Predictions of a model fitted to DFT for materials that may not exist (not first-principles results):

Calculations on intermetallic Ba$_2$PaBi$_3$ (C2/m) with ML-r2SCAN yield a shear modulus μ of 20.1 GPa.
Calculations on BaV2O6 (C222) with ML-r2SCAN+U yield a shear modulus μ of 22.9 GPa.
Calculations on ScNbO3 (P-1) with ML-r2SCAN yield a shear modulus μ of 81 GPa.
With ML-r2SCAN, we obtain for intermetallic Ba$_3$Sr$_3$ZnRh$_2$ (P6$_3$/m) a shear modulus μ of 9.3 GPa.
With ML-r2SCAN, we obtain for intermetallic Cr$_6$Ga$_9$Ni$_3$Sn$_{10}$ (Ama2) a shear modulus μ of 52 GPa.
With ML-r2SCAN+rVV10, we obtain for C$_{17}$H$_{13}$CuN$_3$O$_6$ (C2) a shear modulus μ of 8.0 GPa.
Calculations on HfZrFe2C6 (Amm2) with ML-r2SCAN yield a shear modulus μ of 111 GPa.
Calculations on Ge(OH)Cl (P$\bar{1}$) with ML-r2SCAN+rVV10 yield a shear modulus μ of 8.6 GPa.
With ML-r2SCAN+rVV10, we obtain for Y6NbP5Se3 (R3m) a shear modulus μ of 55 GPa.
With ML-r2SCAN, we obtain for potassium tin telluride (K$_2$SnTe$_3$) (Cmce) a shear modulus μ of 7.6 GPa.
With ML-PBEsol, we obtain for intermetallic La$_3$ZnIn$_2$ (P$\bar{3}$m1) a shear modulus μ of 22.3 GPa.
With ML-r2SCAN+rVV10, we obtain for Fr$_2$NaPt$_3$RhTe$_6$ (R$\bar{3}$m) a shear modulus μ of 16.3 GPa.
With ML-PBEsol, we obtain for zirconium hafnium sulfide (ZrHf$_2$S) (Cmcm) a shear modulus μ of 71 GPa.
Calculations on intermetallic Ho$_4$CoRh$_3$ (Pmmm) with ML-r2SCAN yield a shear modulus μ of 47.7 GPa.
With ML-r2SCAN+rVV10, we obtain for intermetallic SrBaMg$_2$Bi$_4$ (I4mm) a shear modulus μ of 21.9 GPa.
With ML-r2SCAN, we obtain for tin iron manganese germanide (Sn$_2$FeMnGe$_2$) (Ibam) a shear modulus μ of 37.5 GPa.
Calculations on Mg5MnO6 (C2/m) with ML-r2SCAN yield a shear modulus μ of 119 GPa.
Calculations on Hg1 Li2 Sn1 Te4 (Pmn21) with ML-r2SCAN yield a shear modulus μ of 10.3 GPa.
Calculations on La$_3$SiSn$_4$Se$_6$S (P$\bar{3}$m1) with ML-r2SCAN yield a shear modulus μ of 17.2 GPa.
Calculations on ZnGa2SeS3 (P1) with ML-r2SCAN+rVV10 yield a shear modulus μ of 30.3 GPa.
Calculations on intermetallic RbIr$_4$Ga$_6$ (R3m) with ML-r2SCAN yield a shear modulus μ of 31.0 GPa.
With ML-r2SCAN, we obtain for Ti$_2$PS$_2$ (R$\bar{3}$m) a shear modulus μ of 27.3 GPa.
Calculations on BaNiCu2O4 (P4/mmm) with ML-r2SCAN+U yield a shear modulus μ of 48.1 GPa.
Calculations on barium titanium oxide (Ba$_2$Ti$_3$O$_8$) (Cm) with ML-r2SCAN yield a shear modulus μ of 49 GPa.